Surrogate-model predictions for possibly hypothetical materials (not simulated directly):

ML-DFT (r2SCAN) predicts that SbO(AsO4) (P212121) has a mh* of 7.5 mₑ.
ML-r2SCAN+U+rVV10 gives MgCo4Pb3I16 (P2/m) a mh* of 1.56 mₑ.
ML-DFT (r2SCAN) predicts that FrAs2SbO8 (P-3) has a mh* of 4.7 mₑ.
ML-r2SCAN+rVV10 gives ordered CsMg0.5Zn0.5As (P-4m2) a mh* of 0.69 mₑ.
ML-DFT (r2SCAN) predicts that KLi6VO6 (R-3m) has a mh* of 2.04 mₑ.
ML-DFT (r2SCAN) predicts that GdGaF6 (R-3) has a mh* of 9.1 mₑ.
ML-r2SCAN+U predicts that Ni2TiV3(PO4)6 (P1) has a mh* of 22.2 mₑ.
ML-r2SCAN+rVV10, averaged at 300 K predicts that RbTaMoSeS3 (Pmm2) has an avg. mh* of 0.92 mₑ.
ML-r2SCAN+rVV10 gives Na2AuBi (Cmcm) a mh* of 0.283 mₑ.
ML-r2SCAN+U+rVV10 gives TlTiSnCl6 (C2/c) a mh* of 4.2 mₑ.
ML-r2SCAN+U predicts that Sr2NbWO6 (P-1) has a mh* of 2.13 mₑ.
ML-r2SCAN+rVV10 predicts that Cu2ZnGeTe2S2 (P1) has a mh* of 0.53 mₑ.
ML-r2SCAN+rVV10 gives ordered Zn0.375Cd0.5Hg0.125Te (P1) a mh* of 0.55 mₑ.
ML-r2SCAN+rVV10 predicts that GaOBr (Pca21) has a mh* of 1.97 mₑ.
ML-DFT (r2SCAN) gives Mg2CaIrO6 (P21/c) a mh* of 3.8 mₑ.
ML-r2SCAN+rVV10 predicts that Ag2HgSe2 (C2/m) has a mh* of 0.67 mₑ.